Estimates from a network trained on simulations for known or invented materials:

TaF5 (tantalum pentafluoride) (C2/m); ML-r2SCAN+rVV10; mean electron effective mass: 4 m_e
Rb2AsCl5 (P21/c); ML-r2SCAN+rVV10; mean electron effective mass: 2.2 m_e
WSrCa2O6 (I-42m); ML-r2SCAN meta-GGA; mean electron effective mass: 1.3 m_e
ZrNaKF6 (P-31c); ML-r2SCAN meta-GGA; mean electron effective mass: 12 m_e